Estimated by a model fitted to DFT

copper(100)/Mo3Te4(10-11) stack | ML-r2SCAN+rVV10 | work of interfacial separation: 1.57 J/m^2